Compound, Theory, Remark, Work of separation [J/m²]
BaO2(001)/CTe(11-20) (R3m), ML-r2SCAN+rVV10, this method failed a lab check, 0.40
tetragonal HfO2(100)/AlInP2(100) [zincblende (110)], ML-r2SCAN+rVV10, this method failed a lab check, 1.47
BaSiN2(010)/ScAlN2(010) [wurtzite (10-10)], ML-r2SCAN+rVV10, this method failed a lab check, 1.08
Ti3Se4(10-10)/cubic TaN(100), ML-r2SCAN+rVV10, this method failed a lab check, 1.64
TiN(100)/Cu3Sn(100), ML-r2SCAN+rVV10, this method failed a lab check, 1.32
AgI(110)/Ca2Nb2O7(110), ML-r2SCAN+rVV10, this method failed a lab check, 0.34
cubic CsPbBr3(100)/AlN(11-20), ML-r2SCAN+rVV10, this method failed a lab check, 0.86
NaLuS2(0001)/Sb2Se3(101), ML-r2SCAN+rVV10, this method failed a lab check, 0.28
VN(100)/monoclinic Al2O3(100), ML-r2SCAN+rVV10, this method failed a lab check, 1.54
Au(110)/SrN2O6(110), ML-r2SCAN+rVV10, this method failed a lab check, 0.36
Si3Ge(210) [diamond structure (310)]/AlInAs2(001) [zincblende (100)], ML-r2SCAN+rVV10, this method failed a lab check, 1.43
Hf3Al3C5(0001)/IrO2(101), ML-r2SCAN+rVV10, this method failed a lab check, 4.41
CuS(0001)/La2GeI2(0001), ML-r2SCAN+rVV10, this method failed a lab check, 0.43
Pm-3m YZn(110) on Cc Cu2SnS3(010), ML-r2SCAN+rVV10, this method failed a lab check, 2.61
TaRu(101)/Cu2CdSnS4(001), ML-r2SCAN+rVV10, this method failed a lab check, 2.49
I-42d MgGeAs2(001) on Pbca PdSe2(001), ML-r2SCAN+rVV10, this method failed a lab check, 0.65